{"formula": "BaSr7Mo8O24", "sg": "P2", "xc": "ML-r²SCAN+U", "vibrational free energy (100 K) [meV/atom]": 56}
{"formula": "NaLuHg2Cl8", "sg": "#97", "xc": "ML-r²SCAN", "distance to the next valence band [eV]": 0.00}